Estimates for ideal, clean interfaces

Task: estimate the ML-estimated r2SCAN+rVV10 result for Pnma Ni3B(001) on I-42m Zr3GeO8(001) (remark: this method failed a lab check: work of separation).
Answer: ideal work of separation (W_sep) 1.67 J m-2

Task: estimate the ML-estimated r2SCAN+rVV10 result for HfSi(210)/CaMnO3(010) (remark: this method failed a lab check: work of separation).
Answer: ideal work of separation (W_sep) 2.95 J m-2